Estimated by a model fitted to DFT

| formula | theory | remark | work of separation [J m-2] |
|---|---|---|---|
| tungsten (110)/calcium tungstate (112) (scheelite type) interface | ML-r²SCAN+rVV10 | this method failed a lab check: a work of adhesion's change between two substrates | 1.21 |
| Bi(0001) on Ti-ended Ti3SiC2(0001) (312 MAX structure) | ML-r²SCAN+rVV10 | this method has passed no lab check, and failed one on pairs that react | 2.23 |
| film of tetragonal Ta3B2 (110) on orthorhombic germanium monosulfide (100) | ML-r²SCAN+rVV10 | this method failed a lab check: work of separation | 2.95 |
| film of B2 TiTc (110) on hcp osmium (10-11) | ML-r²SCAN+rVV10 | - | 6.13 |
| P-6m2 ZrTe(10-11) on Pm-3m YAg(100) | ML-r²SCAN+rVV10 | - | 2.25 |
| film of hexagonal niobium nitride (10-11) on L10 platinum manganese (001) | ML-r²SCAN+rVV10 | - | 3.46 |
| film of fcc silver (110) on rhombohedral KYS2 (0001) | ML-r²SCAN+rVV10 | this method failed a lab check: work of separation | 0.3 |
| film of spinel zinc thioaluminate (111) on trigonal lanthanum oxysulfide (0001) | ML-r²SCAN+rVV10 | - | 1.33 |
| film of rhombohedral Bi2Te2Se (0001) on zinc-blende zinc telluride (111)B | ML-r²SCAN+rVV10 | - | 0.28 |
| film of fcc nickel (110) on tetragonal AlGaAs2 (112) [zincblende (110)] | ML-r²SCAN+rVV10 | this method failed a lab check: work of separation | 2.56 |
| Fm-3m Pb(100) on P63mc MoN(10-10) | ML-r²SCAN+rVV10 | - | 1.29 |
| P6/mmm SrPd5(10-10) on Cmcm TaB(010) | ML-r²SCAN+rVV10 | - | 4.95 |
| Al3Sc (111)/BaO-terminated barium stannate (001) (cubic perovskite type) interface | ML-r²SCAN+rVV10 | this method failed a lab check: a work of adhesion's change between two substrates | 0.92 |
| cerium (111)/hafnium disilicide (101) (C49 type) interface | ML-r²SCAN+rVV10 | this method has passed no lab check, and failed one on pairs that react | 2.88 |
| Fd-3m MgRh2O4(110) on Pna21 BiInO3(010) | ML-r²SCAN+rVV10 | - | 2.73 |
| Ga(010) on C(110) (diamond structure) | ML-r²SCAN+rVV10 | this method failed its lab check | 3.19 |
| film of monoclinic tantalum diarsenide (10-1) on cubic indium antimonide (110) | ML-r²SCAN+rVV10 | this method failed a lab check: work of separation | 0.64 |
| film of tetragonal barium peroxide (001) on antifluorite lithium oxide (111) | ML-r²SCAN+rVV10 | - | 0.41 |
| film of bcc tungsten (100) on CaCu5-type YCo5 (11-21) | ML-r²SCAN+rVV10 | - | 4.89 |
| film of cubic TmAu (100) on hexagonal dihafnium sulfide (0001) | ML-r²SCAN+rVV10 | - | 3.54 |
| film of orthorhombic Cu2SnTe3 (010) on orthorhombic SrN6 (113) | ML-r²SCAN+rVV10 | this method failed a lab check: work of separation | 0.28 |
| film of L12 HfIr3 (111) on rhombohedral PdCoO2 (01-15) | ML-r²SCAN+rVV10 | - | 3.06 |
| beryllium (0001)/hafnium oxide (210) (polar orthorhombic hafnia structure) interface | ML-r²SCAN+rVV10 | this method failed a lab check: a work of adhesion's change between two substrates | 1.2 |
| film of cubic ZrRu (100) on rhombohedral copper aluminum oxide (01-12) | ML-r²SCAN+rVV10 | this method failed a lab check: work of separation | 2.18 |
| I4/mcm CoSn2(100) on Pm-3m TiIr3(111) | ML-r²SCAN+rVV10 | - | 2.72 |
| film of orthorhombic silver metagermanate (011) on tetragonal InGaSb2 (100) [zincblende (110)] | ML-r²SCAN+rVV10 | - | 1.51 |
| potassium (110)/beryllium oxide (10−10) (wurtzite type) interface | ML-r²SCAN+rVV10 | this method failed a lab check: a work of adhesion's change between two substrates | 0.41 |
| film of rhombohedral nickel(II) sulfide (02-21) on bcc sodium (110) | ML-r²SCAN+rVV10 | - | 1.84 |
| Pmn21 Ag3PS4(010) on P6/mmm Li3N(11-20) | ML-r²SCAN+rVV10 | - | 1.42 |
| film of tetragonal BaNb4O6 (100) on fcc silver (100) | ML-r²SCAN+rVV10 | - | 2.06 |
| film of hexagonal SrAgP (10-10) on tetragonal thallium indium diselenide (100) | ML-r²SCAN+rVV10 | - | 0.66 |
| film of cubic cesium bromide (110) on rhombohedral calcium cyanamide (11-20) | ML-r²SCAN+rVV10 | - | 0.65 |